Estimates for ideal, clean interfaces

## TaN(10-11) [P-6m2]/hexagonal MoS2(0001) interface
estimated r2SCAN+rVV10 results
remark: this method failed a lab check: work of separation
work of separation: 1.9 J/m²

## P42/mnm TaO2(100) on F-43m CdS(111)B
estimated r2SCAN+rVV10 results
remark: this method failed a lab check: work of separation
work of separation: 0.4 J/m²

## Cu(001) bonded to TiAl-terminated Ti3AlC(001) (antiperovskite structure)
estimated r2SCAN+rVV10 results
remark: this method has passed no lab check, and failed one on pairs that react
work of separation: 3.1 J/m²

## Na(100)/Cu(110) interface
estimated r2SCAN+rVV10 results
work of separation: 1.3 J/m²

## TiSe2(0001)/ZrRh3(111) interface
estimated r2SCAN+rVV10 results
work of separation: 1.9 J/m²

## CoF2(101)/CrN(100) interface
estimated r2SCAN+rVV10 results
work of separation: 1.7 J/m²

## YN(100)/BaNiO3(11-20) interface
estimated r2SCAN+rVV10 results
work of separation: 1.3 J/m²

## P-6m2 NbN(10-10) on R-3m PtCoO2(01-12)
estimated r2SCAN+rVV10 results
work of separation: 2.6 J/m²

## MgB2(10-11)/Pd3S(001) interface
estimated r2SCAN+rVV10 results
work of separation: 2.7 J/m²

## Fe3Si(110)/Sb2Se3(100) interface
estimated r2SCAN+rVV10 results
remark: this method failed a lab check: work of separation
work of separation: 1.7 J/m²

## PdS(001)/PbBrF(001) interface
estimated r2SCAN+rVV10 results
work of separation: 0.3 J/m²

## NdCd(110)/ZrTe(10-10) interface
estimated r2SCAN+rVV10 results
work of separation: 1.2 J/m²

## Cmcm YSi(111) on P212121 Ag2SiO3(001)
estimated r2SCAN+rVV10 results
remark: this method failed a lab check: work of separation
work of separation: 2.3 J/m²

## TbHg(100)/Ti2C(100) interface
estimated r2SCAN+rVV10 results
work of separation: 2.5 J/m²

## HoMg(100)/Al(110) interface
estimated r2SCAN+rVV10 results
work of separation: 2.5 J/m²

## AuSn(10-11)/Ca3SnO(100) interface
estimated r2SCAN+rVV10 results
remark: this method failed a lab check: work of separation
work of separation: 1.4 J/m²

## Ni3Se2(11-20)/HoHg(110) interface
estimated r2SCAN+rVV10 results
work of separation: 2.8 J/m²

## In(101)/Fe(110) interface
estimated r2SCAN+rVV10 results
work of separation: 2.5 J/m²

## Sr2GeSe4(100)/c-BN(110) interface
estimated r2SCAN+rVV10 results
work of separation: 0.4 J/m²

## TiB2(10-12)/GaSb(100) interface
estimated r2SCAN+rVV10 results
remark: this method failed a lab check: work of separation
work of separation: 2.7 J/m²

## P63/mmc GaS(0001) on F-43m ScPdSb(100)
estimated r2SCAN+rVV10 results
work of separation: 0.5 J/m²

## YSb(100)/cubic GeTe(111) interface
estimated r2SCAN+rVV10 results
remark: this method failed a lab check: work of separation
work of separation: 0.6 J/m²

## TaB2(0001)/ZrNi3(0001) interface
estimated r2SCAN+rVV10 results
work of separation: 5 J/m²

## R-3m Th3N4(0001) on P21/m PbTi3O7(001)
estimated r2SCAN+rVV10 results
work of separation: 2.3 J/m²

## I41md NbAs(001) on P43212 ZnP2(001)
estimated r2SCAN+rVV10 results
remark: this method failed a lab check: work of separation
work of separation: 2.2 J/m²

## W5Si3(100)/Sr3GeO(100) interface
estimated r2SCAN+rVV10 results
remark: this method failed a lab check: work of separation
work of separation: 1.5 J/m²

## PdTe(0001)/MgF2(110) interface
estimated r2SCAN+rVV10 results
remark: this method failed a lab check: work of separation
work of separation: 0.2 J/m²

## YZn(110)/Ti3Al(10-10) interface
estimated r2SCAN+rVV10 results
work of separation: 3 J/m²

## Pa-3 MgTe2(100) on Fm-3m RbBr(110)
estimated r2SCAN+rVV10 results
work of separation: 0.2 J/m²

## YbHg(110)/TaRu(110) interface
estimated r2SCAN+rVV10 results
work of separation: 2.9 J/m²

## CuAu(101) bonded to Al2SiO5(101) (andalusite structure)
estimated r2SCAN+rVV10 results
remark: this method failed a lab check: a work of adhesion's change between two substrates
work of separation: 0.7 J/m²

## FeNi(101)/Ag3Sn(001) interface
estimated r2SCAN+rVV10 results
work of separation: 2.6 J/m²